Estimates from a network trained on simulations for materials that may not exist (not simulated directly)

With ML-r2SCAN, we obtain for Zn2MoO5 (space group C2/c) a CBM effective mass of 1.7 m₀.
With ML-r2SCAN, we obtain for Ag2CdP8 (space group P21/c) (remark: without LO-TO splitting) a highest optical phonon frequency at Γ of 475 cm^-1.
Calculations on amorphous Sb79Mg17Al4 oxide with ML-r2SCAN (remark: a learned potential made the glass) yield an energy of formation (E_form) of -2.0 eV/atom.
Calculations on the (001) surface of La2AcBP2N (space group Cmcm) with ML-r2SCAN yield a surface energy σ of 0.8 J/m^2.